Machine-learning estimates, not calculations

At the ML-predicted HSE06 level, Hf on In's site next to interstitial N in zinc-blende InP shows a neutral complex dissociation energy of 1.35 eV.

At the estimated HSE06 level, substitutional Mo on the W site in the first coordination shell of one Be atom in place of a host W atom in 2H-WSe2 shows a neutral binding energy of 0.06 eV.

According to surrogate HSE06, a nearest-neighbor pair of Hf replacing an O atom and Cd replacing a Hf atom in monoclinic HfO2 has a binding energy (positive if they attract) (between neutral defects) of 7.72 eV.

At the surrogate HSE06 level, the Ca_Si-Zr_Si complex in β-Si3N4 shows a binding energy (positive if they attract) (Ca_Si(0) + Zr_Si(0) → Ca_Si–Zr_Si(0)) of 0.56 eV.

At the ML-predicted HSE06 level, a nearest-neighbor pair of a W_B substitution and C substituting for B in cubic BN shows a binding energy (positive if they attract) (C_B(+1) + W_B(0) → C_B–W_B(+1)) of 0.6 eV.

According to ML-HSE06, an indium atom occupying a gallium site next to potassium at a gallium site in beta-Ga2O3 has a binding energy with the Fermi level at the host's own trapped hole's level of -0.03 eV.

At the ML-estimated HSE06 level, the S_O-F_i pair in alpha-quartz SiO2 (P3221) shows a binding energy in the neutral charge state of 1.96 eV.

At the ML-predicted HSE06 level, Ca on Ga's site next to P on In's site in InGaZnO4 (P2/m) (an ordered alloy) shows a binding energy with pair and constituents neutral of 3.09 eV.

At the surrogate HSE06 level, N on O's site next to a vacancy of Hf in HfZrO4 (Pc) (an ordered alloy) shows an energy lowering upon pairing, N_O(-1) + v_Hf(-4) → N_O–v_Hf(-5) of -0.68 eV.

According to surrogate HSE06, Ca on In's site next to interstitial Be in bixbyite In2O3 (Ia-3) has a binding energy (positive if they attract) (Fermi level at the host's own trapped hole's level) of 0.51 eV.

According to ML-estimated HSE06, the first-neighbour pair formed by Mg at a site normally held by B and substitutional Ga on the B site in zinc-blende BAs has a binding energy (positive if they attract) (Ga_B(0) + Mg_B(-1) + h⁺ → Ga_B–Mg_B(0)) of 0.02 eV.

According to ML-estimated HSE06, Ga occupying one Si site and one Mn atom in place of a host Ge atom on neighbouring sites in zinc-blende SiGe (F-43m) (an ordered alloy) has a complex binding energy with E_F at the conduction band's bottom of -0.08 eV.

At the ML-predicted HSE06 level, substitutional F on the O site immediately neighbouring the N-on-O substitution in cubic Sc2O3 (Ia-3) shows a charge-neutral pair binding energy of 3.47 eV.

According to estimated HSE06, the Ca_Ti-Nb_Ti pair in anatase (TiO2) has a binding energy (positive if they attract) (Ca_Ti(0) + Nb_Ti(+1) → Ca_Ti–Nb_Ti(+1)) of 0.07 eV.

According to ML-HSE06, the Si_Be-W_Be complex in wurtzite BeO has a binding energy of the -2 complex of 1.75 eV.

At the ML-predicted HSE06 level, the V_O defect paired with one As atom in place of a host Y atom at nearest-neighbour distance in cubic Y2O3 (Ia-3) shows a binding energy associated with As_Y(0) + v_O(0) → As_Y–v_O(0) of 1.8 eV.

At the ML-HSE06 level, Zn on Al's site next to interstitial C in theta-Al2O3 (C2/m) shows a complex binding energy for total charge -1 of 0.31 eV.

According to estimated HSE06, the nearest-neighbour pair of Li occupying one Ga site and Lu at a site normally held by Ga in wurtzite GaN has an energy gain upon Li_Ga(-2) + Lu_Ga(0) → Li_Ga–Lu_Ga(-2) of 0.16 eV.

At the surrogate HSE06 level, Y on the Zn site paired with a missing Se atom in zinc-blende ZnSe shows a binding energy (positive if they attract) (Y_Zn(+1) + v_Se(-2) → Y_Zn–v_Se(-1)) of 1.63 eV.

According to estimated HSE06, C replacing an O atom next to Hf at an Al site in rhombohedral LaAlO3 (R-3c) has a binding energy (positive if they attract) (C_O(-2) + Hf_Al(+1) → C_O–Hf_Al(-1)) of 0.69 eV.

At the ML-estimated HSE06 level, the nearest-neighbour pair of an empty S lattice site and substitutional Be on the Mo site in bulk 2H-MoS2 shows a binding energy, neutral complex from neutral partners of 1.69 eV.

At the surrogate HSE06 level, beryllium replacing a silicon atom next to germanium on the silicon site in silicon shows a fixed-charge binding energy for Be_Si(-2) + Ge_Si(0) → Be_Si–Ge_Si(-2) of -0.01 eV.

According to estimated HSE06, one P atom in place of a host Zr atom adjacent to the O interstitial in monoclinic ZrO2 (P21/c) has a complex binding energy for total charge -1 of 1.22 eV.

At the estimated HSE06 level, Li on Sn's site next to N on O's site in rutile SnO2 (P42/mnm) shows an energy lowering upon pairing, Li_Sn(0) + N_O(0) → Li_Sn–N_O(0) of 3.01 eV.

According to ML-estimated HSE06, interstitial Fe adjacent to Se occupying one Si site in 3C-SiC has a binding energy of the pair in charge state +3 of -0.98 eV.

According to ML-estimated HSE06, the nearest-neighbour pair of Ni substituting for Al and the F_As substitutional defect in zinc-blende AlAs has a binding energy (Fermi level at mid-gap) of 1.34 eV.

According to ML-predicted HSE06, a nearest-neighbor pair of an extra, interstitial Cu atom and Fe replacing a Mg atom in rock-salt MgO has a reaction energy gain for Fe_Mg(0) + Cu_i(+1) → Fe_Mg–Cu_i(+1) of 0.57 eV.

According to ML-HSE06, Cu at an interstitial site with interstitial F as its nearest neighbour in cubic diamond (C) has a binding energy of the pair in charge state -1 of 0.62 eV.

At the ML-estimated HSE06 level, arsenic in place of one nitrogen atom next to magnesium replacing an aluminum atom in wurtzite AlN shows a binding energy of the complex formed via As_N(+2) + Mg_Al(0) → As_N–Mg_Al(+2) of 2.02 eV.

At the estimated HSE06 level, a complex of Ti replacing a Zn atom and interstitial S in zinc-blende ZnS (F-43m) shows a Fermi-level-dependent binding energy at the valence band's top of -0.15 eV.

According to ML-estimated HSE06, the C_Zn-Zn_i pair in B4 ZnO has an association energy for C_Zn(0) + Zn_i(+2) + e⁻ → C_Zn–Zn_i(+1) of 2.38 eV.